Cu2VO3(TaO4) (space group Cm) by ML-DFT (r2SCAN) → hole mass 8 m_e
FrMgBe<sub>3</sub>Sb<sub>3</sub> (space group Pmm2, orthorhombic) by ML-r2SCAN+rVV10 → hole mass 0.4 m_e
Rb<sub>3</sub>MnSn<sub>2</sub>Br<sub>6</sub>F<sub>3</sub> (space group Cc, monoclinic) by ML-r2SCAN+U+rVV10 → hole mass 1.4 m_e
H<sub>9</sub>C<sub>8</sub> (space group P-62m, hexagonal) by ML-r2SCAN+rVV10 → hole mass 4 m_e